These calculated values have been blurred a little, so none is exact

Crystal, Symmetry, System, Method, Remark, Result
β-Ga2O3, -, S on O's site next to Zn on Ga's site, approximate HSE06, S_O–Zn_Ga(+5) can rearrange into a lower defect; S_O–Zn_Ga(+5) has rearranged away from the named sites; S_O–Zn_Ga(+5) may not be converged; the host may rearrange around S_O–Zn_Ga(+5); S_O(+4) may not be converged; the host may rearrange around S_O(+4), binding energy (positive if they attract) (S_O(+4) + Zn_Ga(+1) → S_O–Zn_Ga(+5)) 3.26 eV
BAs, F-43m, "Sn migration by the vacancy mechanism, zinc-blende, on B's site, paired with a vacancy of B, charge -2", approximate HSE06, The r2SCAN search in 216 sites also met a path whose top is at only about 3.6 eV, activation energy for migration (in all three dimensions) 3.21 eV